Neural-network predictions for materials that may not exist.

Crystal  Space group  Method  Result
wurtzite LiCl  -  ML-r2SCAN  mean phonon frequency 233 cm-1
Au2 Ba1 Ca1 Ga2  P-3m1  ML-r2SCAN  interband ε2 (5 eV) 6.14
Ni12 Ti1 V3  P4/mmm  ML-r2SCAN  resistivity times mean free path along worst axis 26.2 ×10⁻¹⁶ Ω m²
As4 Ge1 Li1 Si3  Cm  ML-r2SCAN+rVV10  cohesive energy 3.74 eV/atom